# Output of a DFT surrogate for possibly hypothetical materials

When C8H6Tb2O5Ti (P-1) is calculated with ML-r2SCAN+rVV10, the electron effective mass is 11 m_e.

We ran ML-r²SCAN on Co3 Fe4 Ir1 (Cmc2_1) and found that its predicted E_g is 0.0 eV.